{"compound": "glassy SiO2–TiO2–MgO (62 mol% SiO2, 21 mol% TiO2, 17 mol% MgO)", "method": "ML-r2SCAN with HSE06's shift", "remark": "a learned potential made the glass; this method failed a lab check", "estimated Tauc band gap [eV]": 4.61}
{"compound": "glassy Si0.9Sr0.1O0.57N0.89", "method": "ML-r2SCAN with HSE06's shift", "remark": "a learned potential made the glass; this method failed a lab check", "estimated Tauc band gap [eV]": 4.87}
{"compound": "glassy Ge29Si59S12 (at.%)", "method": "ML-r2SCAN with HSE06's shift", "remark": "a learned potential made the glass; this method failed a lab check", "estimated Tauc band gap [eV]": 1.06}
{"compound": "glassy HfO2–TiO2–Ta2O5–MgO (73.7 mol% HfO2, 14.7 mol% TiO2, 5.3 mol% Ta2O5, 6.3 mol% MgO)", "method": "ML-r2SCAN with HSE06's shift", "remark": "a learned potential made the glass; this method failed a lab check", "estimated Tauc band gap [eV]": 4.40}
{"compound": "glassy TiO2–Al2O3–HfO2 (69.3 mol% TiO2, 13.6 mol% Al2O3, 17 mol% HfO2)", "method": "ML-r2SCAN with HSE06's shift", "remark": "a learned potential made the glass; this method failed a lab check", "estimated Tauc band gap [eV]": 4.14}
{"compound": "glassy Nb69Si12S19 (at.%)", "method": "ML-r2SCAN with HSE06's shift", "remark": "a learned potential made the glass; this method failed a lab check", "estimated Tauc band gap [eV]": 2.93}
{"compound": "amorphous In40Ga29Si17Zn14 oxide", "method": "ML-r2SCAN with HSE06's shift", "remark": "a learned potential made the glass; this method failed a lab check", "estimated Tauc band gap [eV]": 2.86}
{"compound": "glassy Si0.95Hf0.05O1.63N0.24", "method": "ML-r2SCAN with HSE06's shift", "remark": "a learned potential made the glass; this method failed a lab check", "estimated Tauc band gap [eV]": 5.62}
{"compound": "glassy Sb55S45 (at.%)", "method": "ML-r2SCAN with HSE06's shift", "remark": "a learned potential made the glass; this method failed a lab check", "estimated Tauc band gap [eV]": 0.81}
{"compound": "glassy Si0.51Zr0.49O1.5N0.33", "method": "ML-r2SCAN with HSE06's shift", "remark": "a learned potential made the glass; this method failed a lab check", "estimated Tauc band gap [eV]": 4.24}
{"compound": "melt-quenched amorphous zinc silicon oxynitride (Zn0.73Si0.27O0.583N0.458)", "method": "ML-r2SCAN with HSE06's shift", "remark": "a learned potential made the glass; this method failed a lab check", "estimated Tauc band gap [eV]": 2.72}
{"compound": "glassy In9Ge28Si6Se57 (at.%)", "method": "ML-r2SCAN with HSE06's shift", "remark": "a learned potential made the glass; this method failed a lab check", "estimated Tauc band gap [eV]": 1.24}
{"compound": "glassy Y2O3–TiO2–Al2O3–SiO2 (39.7 mol% Y2O3, 38.2 mol% TiO2, 7.4 mol% Al2O3, 14.7 mol% SiO2)", "method": "ML-r2SCAN with HSE06's shift", "remark": "a learned potential made the glass; this method failed a lab check", "estimated Tauc band gap [eV]": 4.58}
{"compound": "glassy SrO–Ta2O5 (67.5 mol% SrO, 32.5 mol% Ta2O5)", "method": "ML-r2SCAN with HSE06's shift", "remark": "a learned potential made the glass; this method failed a lab check", "estimated Tauc band gap [eV]": 5.20}
{"compound": "amorphous Hf62Ni22La9Al7 oxide", "method": "ML-r2SCAN with HSE06's shift", "remark": "a learned potential made the glass; this method failed a lab check", "estimated Tauc band gap [eV]": 4.91}
{"compound": "glassy Hf15Si7Te3Se75 (at.%)", "method": "ML-r2SCAN with HSE06's shift", "remark": "a learned potential made the glass; this method failed a lab check", "estimated Tauc band gap [eV]": 1.64}
{"compound": "glassy Al2O3–B2O3–SiO2 (51.4 mol% Al2O3, 39 mol% B2O3, 9.5 mol% SiO2)", "method": "ML-r2SCAN with HSE06's shift", "remark": "a learned potential made the glass; this method failed a lab check", "estimated Tauc band gap [eV]": 6.58}
{"compound": "amorphous Si53F47 oxide", "method": "ML-r2SCAN with HSE06's shift", "remark": "a learned potential made the glass; this method failed a lab check", "estimated Tauc band gap [eV]": 7.65}
{"compound": "glassy SiO2–GeO2–BaO (72 mol% SiO2, 22 mol% GeO2, 6 mol% BaO)", "method": "ML-r2SCAN with HSE06's shift", "remark": "a learned potential made the glass; this method failed a lab check", "estimated Tauc band gap [eV]": 5.86}
{"compound": "glassy Zr0.55Al0.25Hf0.13Y0.07O0.83N0.68", "method": "ML-r2SCAN with HSE06's shift", "remark": "a learned potential made the glass; this method failed a lab check", "estimated Tauc band gap [eV]": 3.32}
{"compound": "amorphous Y72In18Si10 oxide", "method": "ML-r2SCAN with HSE06's shift", "remark": "a learned potential made the glass; this method failed a lab check", "estimated Tauc band gap [eV]": 4.46}
{"compound": "amorphous Te53Al40Nb7 oxide", "method": "ML-r2SCAN with HSE06's shift", "remark": "a learned potential made the glass; this method failed a lab check", "estimated Tauc band gap [eV]": 3.86}
{"compound": "glassy Si0.43Mg0.25Y0.22Nb0.1O1.5N0.13", "method": "ML-r2SCAN with HSE06's shift", "remark": "a learned potential made the glass; this method failed a lab check", "estimated Tauc band gap [eV]": 4.47}
{"compound": "glassy Al0.6B0.34Si0.06O0.76N0.51", "method": "ML-r2SCAN with HSE06's shift", "remark": "a learned potential made the glass; this method failed a lab check", "estimated Tauc band gap [eV]": 5.05}
{"compound": "glassy Ge56Si22Se22 (at.%)", "method": "ML-r2SCAN with HSE06's shift", "remark": "a learned potential made the glass; this method failed a lab check", "estimated Tauc band gap [eV]": 0.76}
{"compound": "glassy HfO2–Nb2O5–SiO2 (51.2 mol% HfO2, 19 mol% Nb2O5, 29.8 mol% SiO2)", "method": "ML-r2SCAN with HSE06's shift", "remark": "a learned potential made the glass; this method failed a lab check", "estimated Tauc band gap [eV]": 4.49}
{"compound": "glassy Al2O3–ZrO2 (75.4 mol% Al2O3, 24.6 mol% ZrO2)", "method": "ML-r2SCAN with HSE06's shift", "remark": "a learned potential made the glass; this method failed a lab check", "estimated Tauc band gap [eV]": 5.63}
{"compound": "amorphous Fe63Ta37 oxynitride with 24% N", "method": "ML-r2SCAN with HSE06's shift", "remark": "a learned potential made the glass; this method failed a lab check", "estimated Tauc band gap [eV]": 3.44}
{"compound": "glassy Al2O3–HfO2–TiO2 (37.9 mol% Al2O3, 41.4 mol% HfO2, 20.7 mol% TiO2)", "method": "ML-r2SCAN with HSE06's shift", "remark": "a learned potential made the glass; this method failed a lab check", "estimated Tauc band gap [eV]": 4.34}
{"compound": "amorphous Sb30Zr10Se46S14", "method": "ML-r2SCAN with HSE06's shift", "remark": "a learned potential made the glass; this method failed a lab check", "estimated Tauc band gap [eV]": 1.46}
{"compound": "amorphous Al74Ti26 oxide", "method": "ML-r2SCAN with HSE06's shift", "remark": "a learned potential made the glass; this method failed a lab check", "estimated Tauc band gap [eV]": 4.33}
{"compound": "glassy BaO–PbO–Bi2O3 (49.7 mol% BaO, 34.7 mol% PbO, 15.6 mol% Bi2O3)", "method": "ML-r2SCAN with HSE06's shift", "remark": "a learned potential made the glass; this method failed a lab check", "estimated Tauc band gap [eV]": 2.78}